- ZnMg2MoO6 [R3], neutral O vacancy, O-rich: ML-r2SCAN meta-GGA defect formation energy 4.52 eV
- aluminum (Al), dilute solid solution of tantalum: ML-r2SCAN meta-GGA enthalpy of solution from the pure element -0.74 eV
- MgPd6Au2 [P3212]: ML-r2SCAN meta-GGA estimated electronic band gap 0.00 eV
- Pb2PaVO6 [P21/c]: ML-HSE06 hybrid DFT estimated electronic band gap 2.60 eV
- amorphous Al48Zr35Sc17 oxynitride with 58% N: ML-r2SCAN+rVV10 (remark: a learned potential made the glass) density (d) 4.23 g/cm3
- ZnMgSe (Zn fraction 0.8125)–ZnSSe (Se fraction 0.375) heterointerface, pseudomorphic on GaP0.9375Sb0.0625(110): ML-HSE06 + spin-orbit coupling (remark: this method failed a lab check) Ec(ZnS0.625Se0.375) - Ec(Zn0.8125Mg0.1875Se) 0.02 eV
- LuGaO [R-3m]: ML-r2SCAN meta-GGA estimated electronic band gap 0.00 eV
- amorphous Si33Hf30Cu22La15 oxynitride with 7% N: ML-r2SCAN+rVV10 (remark: a learned potential made the glass) per-atom formation energy -2.97 eV/atom
- Ba6Zr16Ga6Cu2Au21 [C2/m]: ML-r2SCAN meta-GGA rigidity modulus 31.1 GPa
- AlAs–In0.6875Ga0.3125As0.4375Sb0.5625 heterointerface, pseudomorphic on GaAs(001): ML-HSE06 + spin-orbit coupling (remark: this method failed a lab check) Ev(AlAs) - Ev(In0.6875Ga0.3125As0.4375Sb0.5625) -1.53 eV
- SiGe (Ge fraction 0.59375)–Ge heterointerface, pseudomorphic on Si0.4375Ge0.5625(001): ML-HSE06 + spin-orbit coupling (remark: this method failed a lab check) Ev(Si0.40625Ge0.59375) - Ev(Ge) -0.43 eV
- bilayer PbF4: ML-r2SCAN+rVV10 (remark: this method failed a lab check) work of adhesion 0.437 J/m²
- Ta3Fe4Pd [Pmma]: ML-r2SCAN meta-GGA estimated electronic band gap 0.00 eV
- (Nd,V)Ox-inserted amorphous SiO2/HfO2 (inserted cations: 50% Nd, 50% V): ML-r2SCAN meta-GGA (remark: a learned potential made the glass; this method failed a lab check; the HfO2 is largely crystalline) threshold voltage shift -0.335 V
- AgMg(110) deposited on zircon-structured YPO4(100): ML-r2SCAN+rVV10 with HSE06 band edges Schottky barrier height for electrons 2.73 eV
- Cd3HgS2O2 [P21]: ML-HSE06 hybrid DFT high-frequency dielectric constant 5.55
- RbScIn2Br6 [P21/c]: ML-r2SCAN+rVV10 formation enthalpy -1.48 eV/atom
- crystalline Ti3HfC4/a-Al2O3 interface, with 4.5 O/nm² at the interface: ML-r2SCAN meta-GGA (remark: a learned potential made the glass; this method failed a lab check) metal gate effective work function 3.69 eV
- Hf10ReB4Au4 [Pmma]: ML-r2SCAN meta-GGA estimated electronic band gap 0.00 eV
- CaMn11 [I41/amd], (210) surface: ML-r2SCAN meta-GGA specific surface energy 1.55 J/m²
- amorphous Si55Mg45 oxynitride with 11% N: ML-r2SCAN+rVV10 (remark: a learned potential made the glass) E-modulus 107 GPa
- cubic MgSe(100)/cubic CaO(100) interface: ML-r2SCAN+rVV10 with HSE06 band edges Ev(MgSe) - Ev(CaO) 1.28 eV
- TaB/GaN(10-10) interface: ML-r2SCAN meta-GGA γ_int 2.29 J/m²
- trigonal SiO2(01-11)/cubic NaBr(100) interface: ML-r2SCAN+rVV10 with HSE06 band edges Ev(SiO2) - Ev(NaBr) -2.14 eV
- ScTe3Co8 [R3m], (11-20)-oriented surface: ML-r2SCAN meta-GGA specific surface energy 0.91 J/m²
- Te0.65Se0.3Sb0.05 glass: ML-r2SCAN+rVV10 (remark: a learned potential made the glass) E-modulus 18.2 GPa
- tantalum digermanide (TaGe2) [P6222], Ge/Ta site exchange, charge: 0: ML-r2SCAN meta-GGA energy required to interchange two atoms on nearby lattice sites 3.93 eV
- Hf(0001) deposited on ilmenite-structured MgTiO3(10−14): ML-r2SCAN+rVV10 with HSE06 band edges Schottky barrier height for electrons 0.71 eV
- Ba2Hf7O16 [R-3]: ML-r2SCAN meta-GGA high-frequency dielectric constant 4.36
- Al0.71Zn0.14Ti0.11La0.04Ox glass: ML-r2SCAN+rVV10 (remark: a learned potential made the glass) per-atom formation energy -3.09 eV/atom
- Ga [Fm-3m], dilute Ti solute: ML-r2SCAN meta-GGA enthalpy of solution from the pure element -1.07 eV
- SrLaPd4Si4 [P4/mmm]: ML-r2SCAN meta-GGA bulk modulus 110 GPa